La2MgAu4In3 (P-4m2) | ML-DFT-r2SCAN | product of resistivity and mean free path 15 ×10⁻¹⁶ Ω m²
MgAu3Al2 (P4/mmm) | ML-DFT-r2SCAN | product of resistivity and mean free path 10 ×10⁻¹⁶ Ω m²
S3Ir2PdZnIn2 (Amm2) | ML-DFT-r2SCAN | product of resistivity and mean free path 54 ×10⁻¹⁶ Ω m²
Cu7FeF12 (Pmmn) | ML-r²SCAN+U | product of resistivity and mean free path 146 ×10⁻¹⁶ Ω m²
Y2ZnSb2 (C2/m) | ML-DFT-r2SCAN | product of resistivity and mean free path 114 ×10⁻¹⁶ Ω m²
Ca4Ni2Ag2As5 (Pm-3m) | ML-DFT-r2SCAN | product of resistivity and mean free path 26 ×10⁻¹⁶ Ω m²
HfTiPd2Cu2In2 (P-4m2) | ML-DFT-r2SCAN | product of resistivity and mean free path 18 ×10⁻¹⁶ Ω m²
Mn2Nb2V2Zn3Ga3 (C2/c) | ML-DFT-r2SCAN | product of resistivity and mean free path 34 ×10⁻¹⁶ Ω m²
Lu7SnTe5 (Cmcm) | ML-DFT-r2SCAN | product of resistivity and mean free path 30 ×10⁻¹⁶ Ω m²
Sn3LaSb2Te6 (C2/m) | ML-r²SCAN+rVV10 | product of resistivity and mean free path 31 ×10⁻¹⁶ Ω m²
Ac11Ni4Ge6 (Immm) | ML-DFT-r2SCAN | product of resistivity and mean free path 61 ×10⁻¹⁶ Ω m²
TiWPd (Pnma) | ML-DFT-r2SCAN | product of resistivity and mean free path 14 ×10⁻¹⁶ Ω m²
RuRhSb6 (C2/m) | ML-r²SCAN+rVV10 | product of resistivity and mean free path 36 ×10⁻¹⁶ Ω m²
La4ZrSn8 (Pmm2) | ML-DFT-r2SCAN | product of resistivity and mean free path 33 ×10⁻¹⁶ Ω m²
Sn6IrAu (C2/m) | ML-r²SCAN+rVV10 | product of resistivity and mean free path 20 ×10⁻¹⁶ Ω m²
Mg16Al14ZnPd2Rh (C2) | ML-DFT-r2SCAN | product of resistivity and mean free path 25 ×10⁻¹⁶ Ω m²
NNiRhZn (P4mm) | ML-DFT-r2SCAN | product of resistivity and mean free path 13 ×10⁻¹⁶ Ω m²
La2GaNiSn2Ir5 (P4/mmm) | ML-DFT-r2SCAN | product of resistivity and mean free path 29 ×10⁻¹⁶ Ω m²
Pd2TaV3 (P-1) | ML-DFT-r2SCAN | product of resistivity and mean free path 19 ×10⁻¹⁶ Ω m²
CaLa3Ga4 (P4/mmm) | ML-DFT-r2SCAN | product of resistivity and mean free path 19 ×10⁻¹⁶ Ω m²
Eu5Sn2As6 (Pbam) | ML-r²SCAN+rVV10 | product of resistivity and mean free path 181 ×10⁻¹⁶ Ω m²
BiRh2SnMn (P4/nmm) | ML-DFT-r2SCAN | product of resistivity and mean free path 21 ×10⁻¹⁶ Ω m²
Sc3BiCu8 (P3m1) | ML-DFT-r2SCAN | product of resistivity and mean free path 22 ×10⁻¹⁶ Ω m²
V4Mn2In3C3 (C2/c) | ML-DFT-r2SCAN | product of resistivity and mean free path 28 ×10⁻¹⁶ Ω m²